Estimated by a model fitted to DFT

crystalline InGaZnO4, with Ga and Zn ordered in rows, single O vacancy directly beside one Ag atom in place of a host Ga atom by estimated HSE06 → energy lowering upon pairing, Ag_Ga(-1) + v_O(+2) → Ag_Ga–v_O(+1) 1.49 eV
α-quartz GeO2 (P3121), nearest-neighbor pair of Fe substituting for Ge and F replacing an O atom by estimated HSE06 → binding energy with pair and constituents neutral 3.23 eV
β-Ga2O3, Zn-on-Ga substitution and one P atom in place of a host Ga atom side by side by ML-predicted HSE06 → binding energy at E_F = the conduction band's bottom 0.22 eV
monoclinic HfO2 (P21/c), Mg_Hf-Te_O complex by ML-HSE06 → binding energy (positive if they attract) (Fermi level at the host's own trapped hole's level) 2.56 eV